Estimates from a network trained on simulations for materials that may not exist (not simulated directly).

Calculations on the (201) facet of aluminium sulfide (Al2S3) [#129] with ML-r²SCAN+rVV10 yield a γ_surf of 0.46 J m⁻².
Calculations on 1L GeS on a TaN(100) electrode with ML-r²SCAN+rVV10 yield an unrelaxed work of separation W_sep of 2.70 J m⁻².
Calculations on amorphous Ta0.43Te0.15Se0.42 with ML-r²SCAN+rVV10 (remark: a learned potential made the glass) yield an E-modulus of 56 GPa.
Calculations on the (001) surface of C4H12N6O3 [P-1] with ML-r²SCAN+rVV10 yield a γ_surf of 0.18 J m⁻².